Estimates from a network trained on simulations for real and hypothetical materials (not simulated directly)

Within ML-r²SCAN+rVV10, triclinic C14H15FN2O2S in P-1, triclinic is found to have an electron band mass of 7.3 m0.
the GaN–a-Sc0.7Dy0.3O0.91N0.39 interface was studied in ML-r²SCAN with hybrid band edges (remark: a learned potential made the glass; this method failed a lab check; 4f levels left out), where its ΔE_c (insulator relative to the semiconductor) equals 1.04 eV.
rhombohedral Fe2Ni4PdSi in R-3m, rhombohedral was studied in ML-DFT (r2SCAN), where its predicted energy band gap equals 0.00 eV.
Within ML-r²SCAN+rVV10 with HSE06 band edges, a film of cubic GaN (110) on orthorhombic BaTiO3 (100) is found to have a ΔE_v (film relative to the substrate) of 1.24 eV.
Within ML-DFT (r2SCAN), hexagonal MnNbRe in P-62m, hexagonal is found to have a formation enthalpy of -0.09 eV atom⁻¹.
Within ML-DFT (r2SCAN), the orthorhombic Pr3Si2B15(010) surface in Pmma, orthorhombic is found to have a workfunction of 4.13 eV.
Within ML-DFT (r2SCAN), trigonal Ti7Al7GaBi in P-3m1, trigonal is found to have a ρ(300 K) of 42.7 μΩ-cm.
The (110) surface of Ta4Nb3Rh in P4/mmm was studied in an ML model of the study of adsorption in HSE06 (starting from r²SCAN's structures), where its E_ads of CO (HSE06) equals -3.04 eV.